Learned estimates of DFT results for real and hypothetical materials:

Calculations on SmCo3P2 in Pmmn with ML-DFT (r2SCAN) yield a ρ$_{0λ}$ product of 24.0 ×10⁻¹⁶ Ω m².

Calculations on tetragonal Sc$_6$Si$_{14}$Ni$_{22}$Pt$_{29}$ in P4/mmm with ML-DFT (r2SCAN) yield a ρ$_{0λ}$ product of 26.2 ×10⁻¹⁶ Ω m².

With ML-DFT (r2SCAN), we obtain for YbRuB2 in Pnma a ρ$_{0λ}$ product of 28.5 ×10⁻¹⁶ Ω m².

With ML-DFT (r2SCAN), we obtain for triclinic YbNb$_3$Zn$_3$Ni$_7$Au$_4$ in P1 a ρ$_{0λ}$ product of 22.9 ×10⁻¹⁶ Ω m².

Calculations on hexagonal Sc$_{10}$Ti$_3$Al$_3$C$_9$ in P6$_3$/mmc with ML-DFT (r2SCAN) yield a ρ$_{0λ}$ product of 37.4 ×10⁻¹⁶ Ω m².

With ML-DFT (r2SCAN), we obtain for tetragonal CaHf$_3$Mg$_{12}$Ni$_{33}$ in P4/nmm a ρ$_{0λ}$ product of 17.7 ×10⁻¹⁶ Ω m².

With ML-r2SCAN+rVV10, we obtain for tetragonal Cr$_2$AlP in P4/mmm a ρ$_{0λ}$ product of 17.7 ×10⁻¹⁶ Ω m².

With ML-DFT (r2SCAN), we obtain for Cu4Pd8Sb in Pmm2 a ρ$_{0λ}$ product of 16.3 ×10⁻¹⁶ Ω m².

Calculations on Mg5IrPt4 in P4/mmm with ML-DFT (r2SCAN) yield a ρ$_{0λ}$ product of 14.2 ×10⁻¹⁶ Ω m².

With ML-DFT (r2SCAN), we obtain for trigonal HoZn$_2$PtAu$_4$ in P312 a ρ$_{0λ}$ product of 14.8 ×10⁻¹⁶ Ω m².

Calculations on monoclinic Pd$_4$Mn$_3$Sn$_2$ in C2/m with ML-DFT (r2SCAN) yield a ρ$_{0λ}$ product of 15.8 ×10⁻¹⁶ Ω m².

Calculations on Sr3RhV3 in C2/m with ML-DFT (r2SCAN) yield a ρ$_{0λ}$ product of 42.7 ×10⁻¹⁶ Ω m².

With ML-r2SCAN+rVV10, we obtain for cubic Sr$_2$PdCu in I$\bar{4}$3m a ρ$_{0λ}$ product of 19.6 ×10⁻¹⁶ Ω m².

Calculations on monoclinic Ti$_6$Si$_5$Hf in C2/m with ML-DFT (r2SCAN) yield a ρ$_{0λ}$ product of 19.2 ×10⁻¹⁶ Ω m².

Calculations on Sc13InSiAg3 in P4/mmm with ML-DFT (r2SCAN) yield a ρ$_{0λ}$ product of 35.7 ×10⁻¹⁶ Ω m².

With ML-DFT (r2SCAN), we obtain for TiPt6In in P4/mmm a ρ$_{0λ}$ product of 17.5 ×10⁻¹⁶ Ω m².

Calculations on orthorhombic Sc$_3$Pt$_4$B$_4$ in Immm with ML-DFT (r2SCAN) yield a ρ$_{0λ}$ product of 18.3 ×10⁻¹⁶ Ω m².

With ML-DFT (r2SCAN), we obtain for tetragonal YbHf$_4$Mn$_2$In$_5$Ni in I4/mmm a ρ$_{0λ}$ product of 23.7 ×10⁻¹⁶ Ω m².

With ML-DFT (r2SCAN), we obtain for Pd8CuBi2 in C2/m a ρ$_{0λ}$ product of 16.2 ×10⁻¹⁶ Ω m².

With ML-DFT (r2SCAN), we obtain for YZr2Co2B3O2 in Pm a ρ$_{0λ}$ product of 28.9 ×10⁻¹⁶ Ω m².

Calculations on orthorhombic Pd$_3$Ni$_2$In$_7$ in Cmmm with ML-DFT (r2SCAN) yield a ρ$_{0λ}$ product of 12.9 ×10⁻¹⁶ Ω m².

With ML-DFT (r2SCAN), we obtain for trigonal ordered Rb$_{1.5}$K$_{0.5}$BaCu in P3 a ρ$_{0λ}$ product of 56.2 ×10⁻¹⁶ Ω m².

With ML-DFT (r2SCAN), we obtain for tetragonal TiTa$_4$Ir$_5$ in P4/mmm a ρ$_{0λ}$ product of 7.4 ×10⁻¹⁶ Ω m².

Calculations on monoclinic Ca$_4$Bi$_5$As$_2$ in P2/m with ML-r2SCAN+rVV10 yield a ρ$_{0λ}$ product of 19.5 ×10⁻¹⁶ Ω m².

Calculations on tetragonal Hf$_2$Nb$_3$Ag in P4mm with ML-DFT (r2SCAN) yield a ρ$_{0λ}$ product of 10.7 ×10⁻¹⁶ Ω m².

With ML-DFT (r2SCAN), we obtain for monoclinic Y$_3$Mg$_3$Pd$_2$ in C2/m a ρ$_{0λ}$ product of 19.5 ×10⁻¹⁶ Ω m².

With ML-DFT (r2SCAN), we obtain for ZnPd3In2 in Cmcm a ρ$_{0λ}$ product of 11.9 ×10⁻¹⁶ Ω m².

With ML-DFT (r2SCAN), we obtain for tetragonal Pd$_4$Zn$_2$CuMg in P4/mmm a ρ$_{0λ}$ product of 13.0 ×10⁻¹⁶ Ω m².

Calculations on tetragonal La$_5$Ag$_2$Sn in I4/mcm with ML-DFT (r2SCAN) yield a ρ$_{0λ}$ product of 29.8 ×10⁻¹⁶ Ω m².

Calculations on trigonal TiMoAs$_2$ in P$\bar{3}$m1 with ML-DFT (r2SCAN) yield a ρ$_{0λ}$ product of 21.8 ×10⁻¹⁶ Ω m².

Calculations on tetragonal Ti$_9$InSc$_2$ in P4/mmm with ML-DFT (r2SCAN) yield a ρ$_{0λ}$ product of 22.7 ×10⁻¹⁶ Ω m².

Calculations on rhombohedral Y$_8$Ho$_3$In$_3$Cu in R3m with ML-DFT (r2SCAN) yield a ρ$_{0λ}$ product of 45.3 ×10⁻¹⁶ Ω m².